Rough figures, taken from calculations and perturbed at random.

The approximate DFT-HSE06 number for the binding energy of the complex for (F_O-N_O) (q = +3) formed from F_O (q = +1) + N_O (q = +2) (energy cost of separating the pair) of F on O's site next to N on O's site in alpha-Al2O3 (R-3c) is about -0.5 eV.
Approximate DFT-r2SCAN puts the binding energy of the complex for (N_O-V_Ga) (q = +3) formed from N_O (q = +2) + V_Ga (q = +1) (energy cost of separating the pair) for the nitrogen-vacancy pair (N_O–V_Ga) in β-Ga₂O₃ (C2/m, no. 12) (remark: N_O–v_Ga can rearrange into a lower defect; v_Ga(+1) can rearrange into a lower defect; the host may rearrange around v_Ga(+1); v_Ga can rearrange into a lower defect) at about 5.8 eV.
Here the binding energy of the complex for (Sn_Hf-Ti_Hf) (q = 0) formed from Sn_Hf (q = 0) + Ti_Hf (q = 0) (energy cost of separating the pair) for the tin-titanium pair (Sn_Hf–Ti_Hf) in monoclinic HfO₂ (P2₁/c, no. 14) is given by approximate PBE0 as 0.50 eV.
The approximate PBE0 value of the binding energy of the complex for (Al_Hf-Mg_Hf) (q = -3) formed from Al_Hf (q = -1) + Mg_Hf (q = -2) (energy cost of separating the pair) for Al on Hf's site next to Mg on Hf's site in monoclinic HfO2 (P21/c) is about 0.1 eV.
Modelling the tellurium-oxygen pair (Te_Si–Oᵢ) in Si with approximate DFT-HSE06, one finds that the binding energy of the complex for EF at midgap (energy cost of separating the pair) is -0.27 eV.
The binding energy of the complex for (P_Si-V_N) (q = +2) formed from P_Si (q = +1) + V_N (q = +1) (energy cost of separating the pair) obtained with approximate DFT-r2SCAN for P on Si's site next to a vacancy of N in β-Si3N4 (P63/m) (remark: P_Si–v_N can rearrange into a lower defect) is 0.2 eV.
Note on the calcium-fluorine pair (Ca_Hf–Fᵢ) in m-HfO₂ (remark: Ca_Hf–F_i can rearrange into a lower defect; F_i can rearrange into a lower defect): binding energy of the complex for (Ca_Hf-Fᵢ) (q = -3) formed from Ca_Hf (q = -2) + Fᵢ (q = -1) (energy cost of separating the pair) with approximate DFT-r2SCAN is about -0.26 eV.
Using approximate DFT-r2SCAN, we find that the binding energy of the complex for (Al_B-O_N) (q = 0) formed from Al_B (q = 0) + O_N (q = 0) (energy cost of separating the pair) for the aluminum-oxygen pair (Al_B–O_N) in h-BN (P6₃/mmc, no. 194) is about 1.74 eV.
The approximate DFT-HSE06 functional places the binding energy of the complex for EF at the VBM (energy cost of separating the pair) for the boron-carbon pair (B_Si–C_Si) in low quartz (SiO₂) (remark: the host may rearrange around B_Si–C_Si(+1)) at about 0.32 eV.
[approximate DFT-HSE06] The binding energy of the complex for EF at the VBM (energy cost of separating the pair) for N on Si's site next to N on Si's site in diamond cubic Si (Fd-3m) is 1.45 eV.
Our approximate DFT-HSE06 estimate of the binding energy of the complex for EF at the VBM (energy cost of separating the pair) for the aluminum-cadmium pair (Al_Ga–Cd_Ga) in GaN is about 0.00 eV.
Entry for the silicon-strontium pair (Si_Hf–Sr_Hf) in HfO₂ (Pca2₁, no. 29) (remark: the host may rearrange around Si_Hf–Sr_Hf(0); the host may rearrange around Sr_Hf(+2)): approximate DFT-HSE06 binding energy of the complex for Fermi level at the host's own trapped hole's level (energy cost of separating the pair) = about 0.57 eV.
Property: binding energy of the complex for Fermi level at the host's own trapped hole's level (energy cost of separating the pair); system: the magnesium-hydrogen pair (Mg_Hf–Hᵢ) in HfO₂ (Pca2₁, no. 29) (remark: the host may rearrange around Mg_Hf–H_i(+2); a lower state of Mg_Hf–H_i(+2) may be missing; the host may rearrange around Mg_Hf(+1)); approximate DFT-HSE06 value: 0.5 eV.
